Surrogate-model predictions

Formula	Symmetry	System	Method	Result
SiC	F-43m	Hf_C–V_C complex [-1], 3C	ML-predicted HSE06	activation energy for migration 4.45 eV
Al2O3	C2/m	Ta(i) [+2], θ-phase	ML-estimated r2SCAN	activation energy for migration 1.4 eV
GaN	P63mc	interstitially diffusing Ru in charge state 0, wurtzite	ML-estimated HSE06	energy barrier for diffusion (excluding formation) 1.34 eV
GeO2	-	S(O) diffusing via V(O), q = +2, rutile	estimated HSE06	migration barrier 2.51 eV
YF3	-	mobile interstitial S carrying total charge 0, orthorhombic	estimated r2SCAN	diffusion barrier 0.6 eV
monoclinic ZrO2	-	Co on interstitial sites in the +1 charge state	ML-r2SCAN	energy barrier for diffusion (excluding formation) 2.85 eV
bixbyite Y2O3	-	vacancy-assisted Mn on Y sites (with V_Y) in the -4 charge state	ML-predicted r2SCAN	migration barrier 2.21 eV
ZnSe	F-43m	P in interstitial configuration in charge state -1, zinc-blende	ML-r2SCAN	migration barrier 0.84 eV
β-Ga2O3	C2/m, no. 12	interstitial vanadium diffusion, charge state +4	ML-predicted DFT-r2SCAN	migration barrier 0.95 eV
wurtzite BeO	-	F on the O site paired with a O vacancy with charge +3	estimated r2SCAN	long-range migration barrier 2.06 eV
GaP	-	-1 state of diffusing As interstitials, zinc-blende	ML-HSE06	migration enthalpy 0.92 eV
Ge	Fd-3m	O(i) [-2], diamond-cubic	ML-predicted r2SCAN	migration energy 1.37 eV
YOF	-	C atom at an interstitial site, q = 0, rhombohedral	estimated HSE06	migration barrier 1.64 eV
zinc-blende BAs	-	Si in interstitial configuration, q = -1	ML-predicted r2SCAN	rate-limiting migration barrier 1.29 eV
wurtzite ZnO	-	vanadium diffusing interstitially, 1+ charge state	estimated hybrid DFT (HSE06)	migration barrier 1.06 eV
zinc-blende ZnS	-	interstitial Ti atoms with charge +4	surrogate HSE06	migration enthalpy 1.89 eV
In2O3	-	Ru(i), q = 0, bixbyite	estimated r2SCAN	energy barrier for diffusion (excluding formation) 1.88 eV
Si3N4	P63/m	Cr interstitial with charge 0, β-phase	ML-predicted HSE06	long-range migration barrier 0.52 eV
Si2N2O	Cmc21	migration of interstitial carbon, orthorhombic, charge -2	estimated HSE06	migration barrier 2 eV
HfSiO4	-	vacancy-assisted C on O sites (with V_O) [+2], zircon-type	surrogate HSE06	migration barrier 2.16 eV
CdTe	F-43m	barium hopping via vacancies, zinc-blende, on Cd's site, paired with a vacancy of Cd, charge -2	estimated r2SCAN	energy barrier for diffusion (excluding formation) 1.64 eV
fluorite-type NiSi2	-	Y_Si-V_Si pair	ML-r2SCAN	migration barrier 2.11 eV
bulk hexagonal BN	-	interstitial Co atoms [+1]	estimated r2SCAN	migration barrier 0.18 eV
SnO2	P42/mnm	interstitial Hf diffusion, rutile, charge +2	ML-r2SCAN	hopping barrier for long-range diffusion 1.71 eV
InP	-	vacancy-mediated Mo_In (V_In partner) [0], zinc-blende	estimated r2SCAN	rate-limiting migration barrier 2.09 eV
SiO2	P3221	N_i^+3, α-quartz	estimated r2SCAN	rate-limiting migration barrier 1.36 eV
HfO2	Pca21	As migration by the vacancy mechanism, polar orthorhombic, on O's site, paired with a vacancy of O, charge -1	ML-r2SCAN	migration energy 3.04 eV
AlAs	F-43m	-3 state of Ga(Al) diffusing via V(Al), zinc-blende	estimated r2SCAN	activation energy for migration 1.95 eV
Cu2O	-	+1 state of Mo on interstitial sites, cuprite	ML-predicted HSE06	migration energy 0.8 eV
WSe2	-	mobile interstitial Ga, q = +1, bulk 2H	estimated HSE06	rate-limiting migration barrier 1.36 eV
bixbyite Sc2O3	-	interstitial Ag in charge state +2	ML-HSE06	migration energy 1.5 eV
C54 TiSi2	-	vacancy-mediated Pd_Si (V_Si partner)	surrogate r2SCAN	activation energy for migration 1.2 eV